Surrogate-model predictions for real and hypothetical materials (not calculations)

Crystal & Symmetry & Theory & Remark & Highest optical phonon frequency at Γ [1/cm] \\
\hline
inverse spinel dicobalt titanate & Imma, #74 & ML-r²SCAN+U & without LO-TO splitting & 693 \\
MgAlBi4 & P-43m & ML-r²SCAN+rVV10 & without LO-TO splitting & 256 \\
CoGaB₂O₆ & C2/m, #12 & ML-r2SCAN & without LO-TO splitting & 1278 \\
Ca₂Cr₂O₇ & P-1, #2 & ML-r²SCANh & without LO-TO splitting & 932 \\
Ba₃Zn₄In₂Si₁₀O₃₀ & C2/c, #15 & ML-r2SCAN & without LO-TO splitting & 1131 \\
Cu₂HfO₄ & P2/c, #13 & ML-r2SCAN & without LO-TO splitting & 699 \\
NaNi₂₃O₃₄ & Amm2, #38 & ML-HSE06 & without LO-TO splitting & 721 \\
NaAl(AsO₄)I & C2/c, #15 & ML-r2SCAN & without LO-TO splitting & 912 \\
Ba₃MgO₄ & Cm, #8 & ML-r2SCAN & without LO-TO splitting & 541 \\
Mg(NH₃)₂Cl₂ (diamminemagnesium chloride) & Pnma, #62 & ML-r²SCAN+rVV10 & without LO-TO splitting & 3655 \\
BaAl4MoO10 & P212121 & ML-r2SCAN & without LO-TO splitting & 995 \\
Zr₃PtGa₃ & C2/m, #12 & ML-r2SCAN & without LO-TO splitting & 263 \\
Rb₂FeO₄ (rubidium ferrate(VI)) & I4/mmm, #139 & ML-r2SCAN & without LO-TO splitting & 757 \\
K₂FeSiS₄ & Pc, #7 & ML-r2SCAN & without LO-TO splitting & 531 \\
WOBr3 & P21/c & ML-r²SCAN+U+rVV10 & without LO-TO splitting & 757 \\
La₃NiFeS₇ & P6₃, #173 & ML-r²SCAN+rVV10 & without LO-TO splitting & 387 \\